| Compound | Symmetry | Theory | Remark | Result |
|---|---|---|---|---|
| NiB/GaN(10-10) interface | - | ML-r²SCAN with HSE06 band edges | this method failed a lab check | Φ_Bn 0.87 eV |
| cubic Cd4La13Si12 (411) | I-43m | ML-DFT-PBEsol | - | specific surface energy 1.08 J m-2 |
| orthorhombic Ni3Lu2Si5 | Ibam | ML-DFT-r2SCAN | - | estimated electronic band gap 0.00 eV |
| CeHg3 | P63/mmc | ML-DFT-r2SCAN | - | estimated electronic band gap 0.00 eV |